{"formula": "Sn", "sg": "Fd-3m", "case": "Si as a dilute alloying solute", "xc": "ML-DFT (r2SCAN)", "impurity solution energy relative to its pure element [eV]": 0.75}
{"formula": "Ru", "sg": "P63/mmc", "case": "Nb as a dilute alloying solute", "xc": "ML-DFT (r2SCAN)", "impurity solution energy relative to its pure element [eV]": -0.55}